Surrogate-model predictions

- Mn2Au(001) [I4/mmm]/Zr5Te4(100) [I4/m] junction: surrogate r2SCAN+rVV10 work per unit area to separate the interface into two free surfaces 1.5 J/m^2
- Zn(0001) [P6_3/mmc]/Ti3Al(0001) [P6_3/mmc] junction: surrogate r2SCAN+rVV10 work per unit area to separate the interface into two free surfaces 2.7 J/m^2
- Ag(111) [Fm-3m]/CuGaTe2(110) [I-42d] junction: surrogate r2SCAN+rVV10 (remark: this method failed a lab check: work of separation) work per unit area to separate the interface into two free surfaces 1 J/m^2
- PbS(110) [Fm-3m]/Tb2O2Te(103) [I4/mmm] junction: surrogate r2SCAN+rVV10 work per unit area to separate the interface into two free surfaces 0.6 J/m^2
- TiAlN2(001) [P4/mmm] [rock salt (100)]/Ba2NF(10-14) [R-3m] junction: surrogate r2SCAN+rVV10 (remark: this method failed a lab check: work of separation) work per unit area to separate the interface into two free surfaces 1.6 J/m^2
- FeAl6(100) [Cmcm]/Re(10-10) [P6_3/mmc] junction: surrogate r2SCAN+rVV10 work per unit area to separate the interface into two free surfaces 3.9 J/m^2
- Ru(0001) on TaB(101) (CrB structure): surrogate r2SCAN+rVV10 (remark: this method has passed no lab check, and failed one on pairs that react) reversible work per unit area to separate the interface into two free surfaces 4.6 J/m^2
- PtSb(10-11) [P6_3/mmc]/Ni3N(0001) [P6_322] junction: surrogate r2SCAN+rVV10 work per unit area to separate the interface into two free surfaces 3 J/m^2
- Th(110) [Fm-3m]/LiZn(110) [Fd-3m] junction: surrogate r2SCAN+rVV10 work per unit area to separate the interface into two free surfaces 1.8 J/m^2
- Fm-3m Pd(111) on I4/m Nb5Se4(110): surrogate r2SCAN+rVV10 work per unit area to separate the interface into two free surfaces 2.5 J/m^2
- V2AlC(0001) [P6_3/mmc]/TlI(001) [Cmcm] junction: surrogate r2SCAN+rVV10 (remark: this method failed a lab check: work of separation) work per unit area to separate the interface into two free surfaces 1.5 J/m^2
- Cmcm HfGe2(010) on Fm-3m Co2MnSi(110): surrogate r2SCAN+rVV10 work per unit area to separate the interface into two free surfaces 3.4 J/m^2
- Pd(001) on InTaO4(010) (wolframite structure): surrogate r2SCAN+rVV10 (remark: this method failed a lab check: a work of adhesion's change between two substrates) reversible work per unit area to separate the interface into two free surfaces 1.5 J/m^2
- TiNb3O6(10-11) [R-3]/CuPN2(110) [I-42d] junction: surrogate r2SCAN+rVV10 work per unit area to separate the interface into two free surfaces 1.5 J/m^2
- La(111)/Sr-terminated SrSnO3(010) (orthorhombic perovskite structure) stack: surrogate r2SCAN+rVV10 (remark: this method failed a lab check: a work of adhesion's change between two substrates) reversible work per unit area to separate the interface into two free surfaces 1.4 J/m^2
- ZnFe2O4(100) [Fd-3m]/As2O5(100) [P2_12_12_1] junction: surrogate r2SCAN+rVV10 work per unit area to separate the interface into two free surfaces 1.7 J/m^2